Within ML-r²SCAN+rVV10, Pd(111) on ZnAl2O4(001) (spinel structure) (remark: this method failed a lab check) is found to have a work of separation W_sep of 1.12 J/m^2. Within ML-r²SCAN+rVV10, the Pt3Sn(111)/W5Si3(101) (W5Si3 structure) interface (remark: this method failed a lab check) is found to have a work of separation W_sep of 3.77 J/m^2. the Cu(111)/Si-terminated Mo5Si3(110) (W5Si3 structure) interface was studied in ML-r²SCAN+rVV10 (remark: this method failed a lab check), where its work of separation W_sep equals 3.06 J/m^2. Within ML-r²SCAN+rVV10, the Ni(001)/Ti2N(111) (anti-rutile structure) interface (remark: this method failed a lab check) is found to have a work of separation W_sep of 3.91 J/m^2. the Co(0001)/LaAlO3(11−20) (rhombohedral perovskite structure) interface was studied in ML-r²SCAN+rVV10 (remark: this method failed a lab check), where its work of separation W_sep equals 1.40 J/m^2. Within ML-r²SCAN+rVV10, TiAl(101) on CuAlO2(01−12) (delafossite structure) (remark: this method failed a lab check) is found to have a work of separation W_sep of 1.85 J/m^2. Within ML-r²SCAN+rVV10, the CuAu(101)/VC(001) (rock salt structure) interface (remark: this method failed a lab check) is found to have a work of separation W_sep of 1.99 J/m^2. the Ti(0001)/Ni2Si(210) (Co2Si structure) interface was studied in ML-r²SCAN+rVV10 (remark: this method failed a lab check), where its work of separation W_sep equals 4.67 J/m^2.